Estimates, from a fitted model

compound | ML-estimated bandgap [electronvolts]
As3 Pr1 Zn3 is 0.32
Ag1 O13 P4 Sb1 is 3.91
Ir1 Mg1 Nd2 O6 is 0.79
Sr3Mg3Sn7Se2S18 is 1.94
K0.37Rb0.63SnF3 is 4.29
I1 O1 V1 is 1.71
Ni0.72Zn0.28NbO3F is 3.05
Sb2S2.83Se0.17 [Pnma] is 1.61
KSbTeS6 is 1.98
Ca1 Cu3 O12 Sn4 is 2.36
In0.1845Ga0.4305Cu0.645Ge0.38S2 is 2.19
Cu3Sb0.6In0.4S4 [I-42m] is 0.94
Ge6 H18 S5 W1 is 3.61
In0.27B0.73GaO3 is 4.77
Cd1.002Te0.9409S0.0291Sb0.028 is 1.40
AgScS2 is 2.07